Crystal, Functional, Electron barrier [eV]
Pd(111) on KBr(110) (rock salt structure), ML-r2SCAN+rVV10 with HSE06 band edges, 2.54
CuAu(101)/C(111) (diamond structure), ML-r2SCAN+rVV10 with HSE06 band edges, 3.83
Au(001)/SrO-terminated SrTiO3(001) (cubic perovskite type), ML-r2SCAN+rVV10 with HSE06 band edges, 1.93
Pd(001)/NaF(001) (rock salt type), ML-r2SCAN+rVV10 with HSE06 band edges, 4.47